Machine-learning estimates for materials that may not exist

| crystal | theory | remark | unrelaxed work of separation [J/m²] |
|---|---|---|---|
| largely disordered Cu3Zr on amorphous Al2O3 | ML-r²SCAN | a learned potential made the glass | 2.90 |
| Pb3Ca on amorphous HfO2 | ML-r²SCAN | a learned potential made the glass | 1.59 |